Predictions of a model fitted to DFT for possibly hypothetical materials.

junction between In0.125Al0.625Ga0.25As0.3125Sb0.6875 and GaAs0.75P0.25, coherently strained to (001)-oriented GaSb by ML-HSE06 + spin-orbit coupling (remark: this method failed a lab check) → barrier height for electrons going from In0.125Al0.625Ga0.25As0.3125Sb0.6875 to GaAs0.75P0.25 -0.89 eV
TiHf2Se6 [No. 12] by ML-HSE06 → high-frequency dielectric constant 11.0
crystalline Be deposited on HfSiO4 by ML-r²SCAN (remark: a learned potential made the glass) → work per unit area to separate the interface without relaxation 1.38 J/m²
Ga2SiSe [No. 122] by ML-r²SCAN (remark: without LO-TO splitting) → highest phonon wavenumber at q = 0 (without LO–TO splitting) 407 cm^-1
Sr2Rh4SnPt3 [P-4m2] by ML-HSE06 → estimated E_gap 0.00 eV
ScGa on AlP(110) by ML-r2SCAN with HSE06 band edges (remark: this method failed a lab check) → n-type barrier height 0.41 eV
IrIn3 [Pnma] by ML-r²SCAN → enthalpy of formation -0.26 eV per atom
TiCeO3Cl [No. 2], temp. 300 K by ML-r2SCAN+U → monoisotopic lattice thermal conductivity 3.21 W/(m K)
HgCo3P4O16 [No. 6] by ML-r2SCAN+U → electron band mass 8.2 mₑ
a-Si0.92Sc0.08O1.425N0.356 by ML-r²SCAN (remark: a learned potential made the glass) → static relative permittivity 5.37
Ba6Si2Ge2IrO17 [No. 65], temp. 300 K by ML-r²SCAN → monoisotopic lattice thermal conductivity 2.51 W/(m K)
RhSr3Ba3Sb2 [No. 189] by ML-r²SCAN → shear elastic modulus 16.3 GPa